amorphous 80.2TiO2–19.8Nb2O5 (mol%) was studied in ML-r²SCAN (remark: a learned potential made the glass), where its static dielectric constant equals 29.6. BaAgZr2F11 (I4_1/a) was studied in ML-r²SCAN, where its static dielectric constant equals 11.1. the NaYP4O12 (100) surface (P2_1/c) (from the bulk band edges) was studied in ML-r2SCAN+U, where its ionization potential (IP) equals 8.68 eV. Ga2Ge2O7 (P2_1/c) was studied in ML-r²SCAN, where its ΔH_f equals -1.87 eV/atom. Zr3PdZn2 (P4/mmm) was studied in ML-r²SCAN, where its ΔH_f equals -0.40 eV/atom. amorphous Al2Be2O5 on 4H-SiC was studied in ML-r2SCAN with hybrid band edges (remark: a learned potential made the glass; this method failed a lab check), where its conduction band discontinuity (barrier for electrons) equals 1.42 eV. Within ML-r2SCAN+rVV10 with HSE06 band edges, Rh(111) on MgTiO3(0001) (ilmenite structure) is found to have an E_c − E_F at the interface of 2.28 eV. Within ML-r2SCAN+rVV10 with HSE06 band edges, Fm-3m ThN(110) on P3121 BaZnO2(0001) (remark: this method failed a lab check) is found to have an E_c − E_F at the interface of 0.32 eV.